Ba(HF)(AsF6)2 (#14), native H interstitial (H_i), optimal growth conditions for forming the defect by ML-r²SCAN with HSE06 band edges (remark: further charges may be stable) => defect formation energy at the valence band maximum (q = -1) 6.70 eV
Ti11V13O54 (#2) by ML-r²SCAN+U => modulus of elasticity in tension 109 GPa
Al(111)/MgAl2Se4(0001) interface by ML-r²SCAN+rVV10 with HSE06 band edges (remark: this method failed a lab check) => p-type barrier height 1.43 eV
BaLaO3 (#221), (210) facet by ML-r2SCAN => tensile surface stress τ averaged over in-plane directions 0.14 N/m
Li2Al (#71) by ML-r2SCAN => energy of cohesion 2.36 eV/atom
Na2LiYBr6 (#146) by ML-r²SCAN+rVV10 => c-axis electron effective mass 9.2 mₑ
interface of Hg0.3125Mg0.6875Se0.9375Te0.0625 with In0.625Ga0.375As0.4375Sb0.5625, (001) orientation, at the in-plane lattice constant of GaSb by ML-HSE06+SOC => estimated E_g(Hg0.3125Mg0.6875Se0.9375Te0.0625) 1.74 eV
Pd3In2Te2 (#14) by ML-r2SCAN => energy of cohesion 3.54 eV/atom